Machine-learning estimates (not first-principles results).

1. orthorhombic LaZnAl (Aea2, no. 41): ML-r²SCAN Young's modulus 94 GPa
2. AlSb/In0.375Al0.625As0.1875Sb0.8125 on GaSb(001): ML-HSE06 + spin-orbit coupling predicted second layer's gap 1.20 eV
3. orthorhombic Pd5Ir2Au (Pbam, no. 55): ML-r²SCAN absorption of a small sphere in water (700 to 1350 nm) 2.18 μm²/μm³
4. orthorhombic NiPSbO5 (Pmn21, no. 31): ML-r2SCAN+U+rVV10 distance to the next conduction band of its spin 0.02 eV
5. cubic V6SnP (Pm-3, no. 200): ML-r²SCAN interband ε2 (0.75 eV) 53
6. tetragonal Rb5Al3TlSe10 (I-4m2, no. 119): ML-r2SCAN+rVV10 shifted to the HSE06 gap birefringence at 589 nm 0.57
7. cubic NaYFeH6 (F-43m, no. 216): ML-r²SCAN net moment 0.000 μB per atom
8. tetragonal ZnGa2GeAs4 (I-42m, no. 121): ML-r²SCAN mean longitudinal polar phonon 32.6 meV